Estimates, from a fitted model

# ML-estimated direct band gap [eV]; ML-estimated highest optical phonon frequency [cm⁻¹]; ML-estimated bulk modulus K [GPa]; ML-estimated θ_D [kelvin]; ML-estimated static dielectric constant
GaP₀.₉₉Bi₀.₀₁ = 2.35 373 86 435 11.4
SrHoAgSe3 = 2.40 183 51 218 14.3
MgY₂(SO₄)₄ (#12) = 7.61 1264 54 425 6.8
VNO = 1.92 936 119 542 14.5
LiCrBi₂Se₅ = 0.75 268 44.6 191 55
Rb3Mn6Te2O14 = 2.68 688 101 373 12.0
AgGa₂AsSe₂ = 1.16 278 57 239 11.2
K₂PtF₄ = 4.16 519 28.0 233 5.4